{"compound": "Sc₄Ga₂O", "space_group": "I4/mmm", "system": "V_{Ga}×, Ga-rich", "method": "ML-DFT-r2SCAN", "formation energy E_f [eV]": 2.95}
{"compound": "BaSr₂SnS₄", "space_group": "Cm", "method": "ML-r²SCAN and r²SCAN+rVV10", "ε(0)": 17.1}
{"compound": "CoC₂N₄H₂ (cobalt(II) hydrogencyanamide)", "space_group": "Pnnm", "method": "ML-G0W0 with spin-orbit coupling", "estimated electronic band gap [eV]": 3.45}
{"compound": "ordered Zn₀.₅Cd₀.₅S", "space_group": "P3m1", "method": "ML-DFT-r2SCAN", "isotopically pure average lattice thermal conductivity at room temperature (r2SCAN, BTE) [W/mK]": 11.0}
{"compound": "Ca₂MnNbO₆", "space_group": "P4/nmm", "system": "at 300 K", "method": "ML-r²SCAN+U", "lattice thermal conductivity κ_pure of isotopically pure material [W/mK]": 4.2}
{"compound": "Rb2Mg4TiF14", "space_group": "C2/m", "system": "(001) surface", "method": "ML-DFT-r2SCAN", "E_vac − E_VBM [eV]": 7.90}
{"compound": "BiAl₃Te₃", "space_group": "C222₁", "system": "(130) surface", "method": "ML-r²SCAN+rVV10", "surface formation energy [J m-2]": 0.52}
{"compound": "Ba2ZrIrO6", "space_group": "Fm-3m", "method": "ML-DFT-r2SCAN", "shear modulus of elasticity [GPa]": 90}
{"compound": "Y₄Si₈Ru₂Pt₃Rh₃", "space_group": "Cmmm", "system": "V_{Si}×, Si-rich", "method": "ML-DFT-r2SCAN", "formation energy E_f [eV]": 2.14}
{"compound": "InGaAs (In content 62.5%)/In₀.₁₂₅Ga₀.₈₇₅As₀.₁₂₅Sb₀.₈₇₅ (substrate: Al₀.₃₁₂₅Ga₀.₆₈₇₅As(001))", "method": "ML-HSE06 + spin-orbit coupling", "remark": "this method failed a lab check", "conduction band lineup (In₀.₁₂₅Ga₀.₈₇₅As₀.₁₂₅Sb₀.₈₇₅ measured from In₀.₆₂₅Ga₀.₃₇₅As) [eV]": 0.56}
{"compound": "LuTe3", "space_group": "Cmcm", "method": "ML-r²SCAN+rVV10", "plasma frequency [eV]": 6.19}
{"compound": "MgHgSi2Sb4", "space_group": "I-4", "method": "ML-DFT-r2SCAN", "isotopically pure average lattice thermal conductivity at room temperature (r2SCAN, BTE) [W/mK]": 2.64}
{"compound": "Co3Ni2Al5", "space_group": "R-3m", "system": "(01-12) surface", "method": "ML-RPBE", "RPBE adsorption energy of H [eV]": -0.46}
{"compound": "BiCoS", "space_group": "P2₁3", "method": "ML-DFT-r2SCAN", "formation energy per atom [eV atom⁻¹]": -0.21}
{"compound": "InAlAs (In content 37.5%)/Zn₀.₅Cd₀.₅S₀.₁₂₅Se₀.₁₂₅Te₀.₇₅ (substrate: GaSb(001))", "method": "ML-HSE06 + spin-orbit coupling", "remark": "this method failed a lab check", "valence band lineup (In₀.₃₇₅Al₀.₆₂₅As measured from Zn₀.₅Cd₀.₅S₀.₁₂₅Se₀.₁₂₅Te₀.₇₅) [eV]": 0.08}
{"compound": "TiIrZn6", "space_group": "P-6m2", "method": "ML-DFT-r2SCAN", "plasma frequency [eV]": 3.81}
{"compound": "RbZr₂S₄", "space_group": "P3m1", "method": "ML-DFT-r2SCAN", "shear modulus of elasticity [GPa]": 21.5}
{"compound": "BiAl0.25Lu0.75O3/Ba0.5Sr0.5ZrO3 on LSAT(001)", "method": "an ML model of a dielectric-dependent hybrid + spin-orbit coupling", "remark": "this method failed a lab check", "conduction band lineup (Ba₀.₅Sr₀.₅ZrO₃ measured from BiAl₀.₂₅Lu₀.₇₅O₃) [eV]": 0.61}
{"compound": "LiZn₂InS₄", "space_group": "Cm", "system": "(010) surface", "method": "ML-DFT-r2SCAN", "E_vac − E_VBM [eV]": 6.23}
{"compound": "Ba2SrLa2Cu2Ti3O15", "space_group": "Pma2", "method": "ML-r²SCAN+U", "formation energy per atom [eV atom⁻¹]": -2.96}
{"compound": "LaScSn", "space_group": "R3̄m", "method": "ML-DFT-r2SCAN", "bulk modulus B0 [GPa]": 55}
{"compound": "glassy Se₆₄Ga₂₅Sb₁₁", "method": "an ML model of a learned potential", "density (d) [g/cm^3]": 4.80}
{"compound": "Ti₃Si₂Ni₂O₁₃", "space_group": "C2/c", "method": "ML-r²SCAN+U", "formation energy per atom [eV atom⁻¹]": -2.59}
{"compound": "SiNH", "space_group": "Pca2₁", "system": "at 300 K", "method": "ML-DFT-r2SCAN", "lattice thermal conductivity κ_pure of isotopically pure material [W/mK]": 47}
{"compound": "LiMgOF", "space_group": "Pnma", "method": "ML-DFT-HSE06", "high-frequency dielectric constant ε∞": 2.40}
{"compound": "InSc3S6", "space_group": "R-3", "method": "ML-r²SCAN+rVV10", "formation energy per atom [eV atom⁻¹]": -1.83}
{"compound": "In", "space_group": "Im-3m", "system": "dilute Zn solute", "method": "ML-DFT-r2SCAN", "enthalpy of solution from the pure element [eV]": 0.38}
{"compound": "RbPt₉AgGeAs₂", "space_group": "Amm2", "method": "ML-DFT-r2SCAN", "intrinsic resistivity at 300 K [uOhm cm]": 35.1}
{"compound": "Y₅CaC₂P₄", "space_group": "P3̄m1", "method": "ML-DFT-r2SCAN", "shear modulus of elasticity [GPa]": 50}
{"compound": "LiTaSe₂", "space_group": "P6₃/mmc", "method": "ML-r²SCAN+rVV10", "bulk modulus B0 [GPa]": 78}
{"compound": "Cs3RbGa12Ni4Pt12", "space_group": "P-43m", "method": "ML-DFT-r2SCAN", "bulk modulus B0 [GPa]": 53}
{"compound": "CrCoNiCuH₄", "space_group": "I4̄m2", "system": "(101) surface", "method": "ML-DFT-r2SCAN", "surface formation energy [J m-2]": 1.01}